Estimated by a model fitted to DFT

With surrogate r2SCAN+rVV10, we obtain for Nb(110) deposited on Sr-ended SrZrO3(010) (remark: this method failed a lab check: a work of adhesion's change between two substrates) an ideal work of separation (W_sep) of 1.29 J/m2.
Calculations on a Nb5Se4(110)/ScS(100) stack with surrogate r2SCAN+rVV10 yield a separation work of 0.67 J/m2.
Calculations on a Nb(110)/TiC(100) stack with surrogate r2SCAN+rVV10 yield a separation work of 3.88 J/m2.
With surrogate r2SCAN+rVV10, we obtain for a CoB(210)/SrZnF4(001) stack (remark: this method failed a lab check: work of separation) a separation work of 0.73 J/m2.